Surrogate-model predictions for known or invented materials (not calculations).

## Mg2TeSe (space group P-4m2)
ML-r2SCAN+rVV10 results
mean linear thermal expansion at 300 K: 5.3 ppm/K

## MgS0.4375Se0.5Te0.0625/Zn0.0625Cd0.5Mg0.4375S on Zn0.0625Cd0.9375S(110)
ML-HSE06 + SOC results
remark: this method failed a lab check
electron barrier from the first layer into the second: -0.73 eV